Learned estimates of DFT results for materials that may not exist (not simulated directly):

ML-r2SCAN gives LaHfNbO₆ (P3̄1c) (remark: without LO-TO splitting) an ω_max(Γ) of 734 cm-1. ML-r2SCAN+U gives GdHfV₃P₂O₁₄ (P1̄) (remark: without LO-TO splitting) an ω_max(Γ) of 1070 cm-1.